These calculated values have been blurred a little, so none is exact

Compound & Space group & System & Theory & Remark & Result \\
\hline
zinc-blende gallium(III) arsenide & F-43m & Li in an interstitial position adjacent to In replacing Ga & approximate hybrid DFT (HSE06) & - & binding energy for E$_F$ = E$_v$ + E$_g$/2 (positive = bound) -0.37 eV \\
cubic gallium(III) phosphide & - & Ga vacancy defect adjacent to Mg replacing Ga & approximate hybrid DFT (HSE06) & Mg_Ga–v_Ga can rearrange into a lower defect; v_Ga can rearrange into a lower defect & binding energy for ($\mathrm{Mg_{Ga}}$–$\mathrm{Vac_{Ga}}$)$^{-2}$ from $\mathrm{Mg_{Ga}}^{-1}$ + $\mathrm{Vac_{Ga}}^{-1}$ (positive = bound) -0.09 eV \\
cubic yttria & Ia-3 & Ca replacing Y adjacent to Ca replacing Y & approximate hybrid DFT (HSE06) & the host may rearrange around Ca_Y–Ca_Y(+1); the host may rearrange around Ca_Y(+1) & binding energy for Fermi level at the host's own trapped hole's level (positive = bound) 0.64 eV \\
zinc-blende aluminum arsenide & F-43m & Te replacing As adjacent to Te replacing As & approximate hybrid DFT (HSE06) & - & binding energy for E$_F$ = E$_v$ + E$_g$/2 (positive = bound) -0.64 eV \\
monoclinic gallium(III) oxide & - & N replacing O adjacent to Be replacing Ga & approximate hybrid DFT (HSE06) & - & binding energy for ($\mathrm{Be_{Ga}}$–$\mathrm{N_{O}}$)$^{-2}$ from $\mathrm{Be_{Ga}}^{-1}$ + $\mathrm{N_{O}}^{-1}$ (positive = bound) -0.75 eV \\
hexagonal gallium(III) nitride & - & O replacing N adjacent to Cd replacing Ga & approximate hybrid DFT (HSE06) & - & binding energy for p-type limit, E$_F$ = E$_v$ (positive = bound) 0.23 eV \\
4H-SiC & P63mc & Al on Si's site next to interstitial C & approximate hybrid DFT (HSE06) & - & binding energy for E$_F$ = E$_v$ + E$_g$/2 (positive = bound) 0.64 eV \\
sapphire (aluminum oxide) & - & Ge replacing Al adjacent to Cl replacing O & approximate hybrid DFT (HSE06) & - & binding energy for ($\mathrm{Cl_{O}}$–$\mathrm{Ge_{Al}}$)$^{0}$ from $\mathrm{Cl_{O}}^{+1}$ + $\mathrm{Ge_{Al}}^{-1}$ (positive = bound) 1.38 eV \\
m-zirconium dioxide & - & Si replacing Zr adjacent to Hf replacing Zr & approximate hybrid DFT (HSE06) & - & binding energy for neutral pair from neutral constituents (positive = bound) -0.21 eV \\
bixbyite scandia & - & Sc vacancy defect adjacent to Zr replacing Sc & approximate hybrid DFT (HSE06) & the host may rearrange around Zr_Sc–v_Sc(+1) & binding energy for ($\mathrm{Zr_{Sc}}$–$\mathrm{Vac_{Sc}}$)$^{+1}$ from $\mathrm{Zr_{Sc}}^{+1}$ + $\mathrm{Vac_{Sc}}^{0}$ (positive = bound) 0.18 eV \\
hexagonal boron nitride & - & O replacing N adjacent to Be replacing B & approximate hybrid DFT (HSE06) & - & binding energy for ($\mathrm{Be_{B}}$–$\mathrm{O_{N}}$)$^{0}$ from $\mathrm{Be_{B}}^{-1}$ + $\mathrm{O_{N}}^{+1}$ (positive = bound) 2.3 eV \\
molybdenite (molybdenum disulphide) & P6$_3$/mmc & Re replacing Mo adjacent to Cl replacing S & approximate hybrid DFT (HSE06) & the donor level of Re_Mo is probably too deep & binding energy for ($\mathrm{Cl_{S}}$–$\mathrm{Re_{Mo}}$)$^{+1}$ from $\mathrm{Cl_{S}}^{0}$ + $\mathrm{Re_{Mo}}^{+1}$ (positive = bound) 0.06 eV \\